{"formula": "PtLa₇Br₁₂", "sg": "R3̄, No. 148", "xc": "ML-r²SCAN+rVV10", "cell volume per atom [Å³ per atom]": 35.0}
{"formula": "Al₁₃O₂₀", "sg": "C2/m, No. 12", "xc": "ML-r²SCAN0", "cell volume per atom [Å³ per atom]": 9.69}
{"formula": "BaYAl", "sg": "P3m1", "xc": "ML-DFT (r2SCAN)", "cell volume per atom [Å³ per atom]": 36.0}
{"formula": "AgErS₂", "sg": "Pnma, No. 62", "xc": "ML-DFT (r2SCAN)", "cell volume per atom [Å³ per atom]": 21.9}